Rough figures, taken from calculations and perturbed at random

approximate DFT (r2SCAN) run on Ga2O3 [C2/m], Zr migration by the interstitial mechanism, β-phase, charge +4 (remark: In r2SCAN a form with the displaced host atom further from the guest, or the host further rearranged, lies up to 0.2 eV below the lowest compact form) finished: E_mig along [0 1 0] = 1.42 eV
approximate hybrid DFT (HSE06) run on ZrHfO4 [Pc, no. 7], hydrogen interstitial complexed with substitutional scandium on the hafnium site, alloy in an ordered configuration finished: pairing energy (positive means attraction) for neutral pair from neutral constituents = 4.61 eV